README: all listed values are machine-learned estimates of what the stated method would give and should not be cited as calculations or measurements. Some random noise has been added.

This section concerns the tin(100)/aluminum fluoride (01-12) interface after the addition of a sheet density of 6.2e14 F atoms per cm² (remark: not checked against measurements), whose work of separation (relaxed separated slabs minus the joined interface, per unit area, with the impurity on its preferred side) in ML-predicted r²SCAN is about 0.8 J/m2.
Using ML-predicted r²SCAN, we find that the bulk-to-interface segregation energy for an interface between yttrium monotelluride and SiGe(110) containing interstitial vanadium (remark: an idealized interface) is about -1.4 eV.
ML-predicted HSE06 | Ga on Cd's site next to interstitial Ag in zinc-blende CdTe (F-43m) | pair binding energy for neutral pair from neutral constituents (energy cost of separating the pair) | about 0.6 eV
The ML-predicted HSE06 functional places the binding energy E<sub>b</sub> (neutral defects, isolated defects minus complex) for a Ni–Cr defect pair (Ni<sub>Ge</sub>–Cr<sub>i</sub>) in Ge at 1.9 eV.
According to ML-predicted r²SCAN, the minimum segregation energy (interface minus semiconductor interior, at the most favourable site) for one Li atom in an interstitial position at an interface site in the tin dioxide/silicon(001) stack (remark: an idealized interface; a learned potential made the glass) equals -2.45 eV.
Next is the (Ca$_\text{Si}$–Mo$_\text{i}$) defect complex in Si, where ML-predicted HSE06 puts the binding energy (neutral pair from neutral constituents, > 0 is attractive) at 2.4 eV.
The value we adopt for the ML-predicted r²SCAN+rVV10 relaxed separation energy per unit area of the indium(101)/scandium diboride (10-11) stack with 6.0 O atoms per square nanometre between the layers (remark: this method has passed no lab check, and failed one on pairs that react) is 1.2 J/m2.
The predicted E_b for neutral defects (positive if bound) for the In-N pair (In(Ge)–N(i)) in zinc-blende SiGe (ordered arrangement of the alloy atoms), using ML-predicted HSE06, is 1.2 eV.
With exchange and correlation described by ML-predicted r²SCAN, the relaxed separation work (lower of the values for leaving the impurity on the film or on the substrate) for a layer of cobalt(0001) on a substrate of lanthanum oxyorthosilicate (100) with H at a dose of 9.5e14 cm^-2 sandwiched between them (remark: not checked against measurements) is 0.38 J/m2.
The ML-predicted HSE06 result for the binding energy of the complex for neutral defects (positive = bound) of a complex of O in an interstitial position and Si at the Se position (Oᵢ–Si_Se) in 2H-tungsten diselenide is 2.06 eV.
Based on ML-predicted HSE06, the binding energy (positive if they attract) (between neutral defects) for a silver interstitial defect complexed with a copper interstitial defect (Agᵢ–Cuᵢ) in alpha-quartz SiO₂ (P3₂21) is estimated at about 0.68 eV.
For the work of separation (relaxed, with the impurity staying on whichever surface gives the lower energy) of rhodium(001) on lanthanum oxide (0001) with 0.93 ML of Cl trapped beneath the film (remark: not checked against measurements), ML-predicted r²SCAN yields 0.97 J/m2.
Applied to an interstitial Cl atom where Y3Si5 meets germanium(110) (remark: an idealized interface), ML-predicted r²SCAN gives the dopant segregation energy (best interface site relative to the semiconductor interior, negative if the interface is preferred) as -4.5 eV.
Entry for Pd at an interstitial site where strontium (fcc) meets silicon(001) (remark: an idealized interface): ML-predicted r²SCAN interfacial dopant segregation energy = -2.42 eV.
When the defect in Si made by adding Zn at an interstitial site to a vacancy with one B on neighbouring lattice sites is treated with ML-predicted HSE06, the interstitial detachment energy (cost of moving the added interstitial far from the cluster, all species neutral) is 4.77 eV.
The pairing energy for neutral defects (positive = bound) obtained with ML-predicted HSE06 for an interstitial manganese atom neighboring an interstitial nitrogen atom in antiferrodistortive strontium titanate is 3.55 eV.
